Machine-learning estimates, not calculations

{"formula": "Im-3m Nb (110) on top of C2/m Nb6C5 (11-1)", "xc": "estimated r2SCAN+rVV10", "work of separation [J/m²]": 4.41}
{"formula": "Ti-ended Ti5Si3 (10−11)–Cu3Au (111) interface", "xc": "estimated r2SCAN+rVV10", "remark": "this method has passed no lab check, and failed one on pairs that react", "work of separation [J/m²]": 3.3}
{"formula": "P213 CoSi (100) on top of Fm-3m Rb2PtCl6 (100)", "xc": "estimated r2SCAN+rVV10", "remark": "this method failed a lab check: work of separation", "work of separation [J/m²]": 0.33}
{"formula": "Fd-3m HfW2(110) on Fm-3m Ir2P(110)", "xc": "estimated r2SCAN+rVV10", "work of separation [J/m²]": 5.72}
{"formula": "P-6m2 LiPd (10-10) on top of Fm-3m CaTe (100)", "xc": "estimated r2SCAN+rVV10", "remark": "this method failed a lab check: work of separation", "work of separation [J/m²]": 1.42}
{"formula": "Fm-3m Cu (111) on top of F-43m CuCl (110)", "xc": "estimated r2SCAN+rVV10", "remark": "this method failed a lab check: work of separation", "work of separation [J/m²]": 1.19}
{"formula": "P6/mmm SrAg5(10-10) on Immm K2PtS2(011)", "xc": "estimated r2SCAN+rVV10", "remark": "this method failed a lab check: work of separation", "work of separation [J/m²]": 0.85}
{"formula": "Pm-3m TmTl (111) on top of F-43m HoAuSn (110)", "xc": "estimated r2SCAN+rVV10", "remark": "this method failed a lab check: work of separation", "work of separation [J/m²]": 2.05}
{"formula": "I4mm BaSrTi2O6(110) [perovskite (100)] on I-42m Ag2ZnSnS4(001)", "xc": "estimated r2SCAN+rVV10", "work of separation [J/m²]": 0.81}
{"formula": "Im-3m W (100) on top of Fm-3m ThP (100)", "xc": "estimated r2SCAN+rVV10", "work of separation [J/m²]": 3.17}
{"formula": "Pnma Pt2Ge3 (100) on top of R-3m PtCoO2 (11-20)", "xc": "estimated r2SCAN+rVV10", "work of separation [J/m²]": 2.58}
{"formula": "P63/mcm Zr5Al3C (0001) on top of P63/mmc Ta2GaC (0001)", "xc": "estimated r2SCAN+rVV10", "work of separation [J/m²]": 4.54}